Q: What does ML-r2SCAN with HSE06 band edges give for nitrogen at the oxygen position in Mg<sub>2</sub>SiO<sub>4</sub> in Imma, No. 74 (under the most favorable growth conditions for the defect) (remark: further charges may be stable)?
A: The formation energy with Fermi level in mid gap is 2.67 eV.

Task: estimate the ML-r2SCAN meta-GGA result for Yb<sub>5</sub>FAu<sub>2</sub> in I4/mcm, No. 140.
Answer: formation energy -1.28 eV per atom

Task: estimate the ML-r2SCAN+rVV10 on a learned potential's paths result for Ca migration by the vacancy mechanism in Ca6PdSe2 in P-62m (path: the easiest).
Answer: migration barrier 0.48 eV

Task: estimate the ML-r2SCAN meta-GGA result for Sc2GeSb in Cmcm.
Answer: resistivity at 300 K 36.4 μΩ cm

Task: estimate the ML-r2SCAN meta-GGA result for Ti<sub>9</sub>AlCo<sub>6</sub>C<sub>5</sub> in Pm, No. 6.
Answer: plasma frequency 1.60 eV

Q: What does ML-DFT (PBEsol) give for GeRhB<sub>2</sub> in Pmc2<sub>1</sub>, No. 26?
A: The shear modulus is 84 GPa.

Q: What does ML-r2SCAN meta-GGA give for Gd2MnAl4Si2 in I4/mmm?
A: The plasma frequency is 2.77 eV.

Task: estimate the ML-r2SCAN with HSE06 band edges result for Se vacancy in FeSe2 in Pnnm (remark: further charges may be stable).
Answer: transition level above valence band (+1/0) 0.62 eV

Q: What does ML-r2SCAN meta-GGA give for C<sub>16</sub>H<sub>12</sub>CoN<sub>2</sub>O<sub>6</sub> in P2<sub>1</sub>/c, No. 14?
A: The hole mass is 18.9 m_e.

Q: What does ML-r2SCAN+rVV10 with HSE06 band edges give for F-43m CdSe(100) on F-43m GaSb(111)A?
A: The valence offset (film less substrate) is -1.25 eV.

Task: estimate the ML model of a dielectric-dependent hybrid with spin–orbit coupling result for the junction between KTaO<sub>3</sub> and BaZrO<sub>3</sub> on a (001) BiScO<sub>3</sub> substrate (remark: this method failed a lab check).
Answer: electron barrier from the first layer into the second 1.30 eV

Q: What does ML-r2SCAN+rVV10 give for a-Si–Ca–O–N (28.6 at.% Si, 14.7 at.% Ca, 26.1 at.% O and 30.6 at.% N) (remark: a learned potential made the glass)?
A: The density is 2.89 g/cm³.

Task: estimate the ML-r2SCAN with HSE06 band edges result for Yb on Na's site in NaLiO in P63/mmc (in the growth that favours it most) (remark: further charges may be stable).
Answer: formation energy with Fermi level in mid gap 0.48 eV

Task: estimate the ML-r2SCAN+rVV10 with HSE06 band edges result for P6<sub>3</sub>/mmc MoS<sub>2</sub> (0001) grown on Pm-3m SrZrO<sub>3</sub> (100).
Answer: valence offset (film less substrate) 0.43 eV

Task: estimate the ML-r2SCAN+rVV10 result for a-B<sub>16.3</sub>Ti<sub>14</sub>Zn<sub>8.6</sub>O<sub>61.1</sub> (remark: a learned potential made the glass).
Answer: Young's modulus 82 GPa

Q: What does ML-r2SCAN meta-GGA give for Zr<sub>2</sub>Pt<sub>2</sub>Au in P4/mbm, No. 127?
A: The bulk modulus is 174 GPa.

Task: estimate the ML-r2SCAN+rVV10 with HSE06 band edges result for a Fm-3m La (111) contact to P-3m1 Hf<sub>2</sub>N<sub>2</sub>S (01-11) (remark: this method failed a lab check).
Answer: electron barrier 0.02 eV

Task: estimate the ML-r2SCAN+rVV10 result for the P6<sub>3</sub>/mmc Ti<sub>3</sub>SiC<sub>2</sub> (0001)/P4<sub>2</sub>/mbc PdSe (001) interface (remark: this method failed a lab check).
Answer: work of separation 4.03 J/m²

Q: What does ML-HSE06 hybrid DFT give for Na3CuO2 in R-3m?
A: The estimated band gap is 2.92 eV.

Task: estimate the ML-HSE06, on the structure from r2SCAN+U result for Mn<sub>6</sub>Bi<sub>2</sub>B<sub>3</sub>O<sub>18</sub> in P-1, No. 2.
Answer: electronic permittivity in HSE06 5.44

Task: estimate the ML-r2SCAN+rVV10 result for the Ir (111)–Ga<sub>2</sub>O<sub>3</sub> (010) (β-gallia type) interface (remark: this method failed a lab check).
Answer: work of separation 2.09 J/m²

Q: What does ML-r2SCAN meta-GGA give for GeSi<sub>6</sub>N<sub>4</sub> in P2<sub>1</sub>, No. 4 (remark: without LO-TO splitting)?
A: The highest zone-center phonon frequency is 860 cm⁻¹.

Task: estimate the ML-r2SCAN+U+rVV10 result for Na<sub>5</sub>MnCl<sub>8</sub> in Cmmm, No. 65.
Answer: hole mass 7.4 m_e

Q: What does ML-r2SCAN meta-GGA give for Pd<sub>6</sub>InBi<sub>11</sub>(001) surface in Pmm2, No. 25?
A: The surface energy is 0.46 J/m².